Surrogate-model predictions

Compound & Symmetry & System & Functional & Result \\
\hline
C & Fd-3m & Be on C's site next to interstitial Be & ML-predicted HSE06 & binding energy E$_b$ (Fermi energy at the conduction band edge, > 0 is attractive) 1.64 eV \\
bixbyite In2O3 & Ia-3 & Ta on In's site next to interstitial Cu & ML-HSE06 & binding energy E$_b$ (Ta$_\text{In}^{2+}$ + Cu$_\text{i}^{+}$ + e⁻ → (Ta$_\text{In}$-Cu$_\text{i}$)$^{2+}$, > 0 is attractive) -0.37 eV \\
h-BN & - & C$_\text{N}$–Ti$_\text{B}$ & ML-HSE06 & binding energy E$_b$ (C$_\text{N}^{0}$ + Ti$_\text{B}^{+}$ → (C$_\text{N}$-Ti$_\text{B}$)$^{+}$, > 0 is attractive) 0.02 eV \\
β-Ga$_2$O$_3$ & - & Sc$_\text{Ga}$–Be$_\text{i}$ & estimated HSE06 & binding energy E$_b$ (Sc$_\text{Ga}^{0}$ + Be$_\text{i}^{2+}$ → (Sc$_\text{Ga}$-Be$_\text{i}$)$^{2+}$, > 0 is attractive) 0.07 eV \\